Properties predicted by machine learning.

[ML-r²SCAN+rVV10] Pt(111) on TiC(110) (rock salt structure) (remark: this method failed a lab check): work of separation = 4.93 J/m²